Neural-network predictions for known or invented materials (not simulated directly)

Nb3Te(100)/Pd2Si(0001) interface; ML-r2SCAN+rVV10; ΔΦ (Nb3Te relative to Pd2Si): -0.95 eV